# Values estimated by a neural network for known or invented materials

Task: estimate the ML-HSE06 result for N on O's site in SrSc2O4 [Pnma] (remark: further charges may be stable).
Answer: transition level above valence band (0/-1) 1.90 eV

Q: What does ML-HSE06 give for Se<sub>O</sub> in Ba<sub>4</sub>Tc<sub>3</sub>O<sub>10</sub> [I4/mmm, no. 139] (remark: further charges may be stable)?
A: The transition level above valence band (0/-1) is 2.51 eV.

Q: What does ML-HSE06 give for Mg<sub>In</sub> in InP [F-43m, no. 216] (remark: further charges may be stable)?
A: The transition level above valence band (0/-1) is 0.04 eV.

Q: What does ML-r²SCAN with HSE06 band edges give for C on O's site in Li2WO4 [C2/c] (remark: further charges may be stable)?
A: The transition level above valence band (0/-1) is 3.38 eV.